Estimated by a model fitted to DFT

Pm-3m ScRh3(111) on P-4m2 HgCdTe2(001) [zincblende (100)]
functional: ML-predicted r2SCAN+rVV10
remark: this method failed a lab check: work of separation
work of separation W_sep: 1.79 J/m²

hexagonal CuS(0001) on tetragonal OsAl2(001)
functional: ML-predicted r2SCAN+rVV10
remark: this method failed a lab check: work of separation
work of separation W_sep: 2.53 J/m²

C2/m Ni3Sn4(001) on R-3m LiRhO2(10-14)
functional: ML-predicted r2SCAN+rVV10
remark: this method failed a lab check: work of separation
work of separation W_sep: 1.71 J/m²

Mo(110)–Mg-terminated KMgF3(001) interface
functional: ML-predicted r2SCAN+rVV10
remark: this method failed a lab check: a work of adhesion's change between two substrates
work of separation W_sep: 0.56 J/m²

hexagonal MoC(10-10) on tetragonal Rb2CaH4(001)
functional: ML-predicted r2SCAN+rVV10
remark: this method failed a lab check: work of separation
work of separation W_sep: 0.44 J/m²

hexagonal Pr(0001) on cubic YH2(110)
functional: ML-predicted r2SCAN+rVV10
work of separation W_sep: 1.53 J/m²

rhombohedral KLaTe2(0001) on hexagonal Na3Sb(0001)
functional: ML-predicted r2SCAN+rVV10
work of separation W_sep: 0.56 J/m²

tetragonal NbAs(103) on cubic HfC(100)
functional: ML-predicted r2SCAN+rVV10
work of separation W_sep: 1.53 J/m²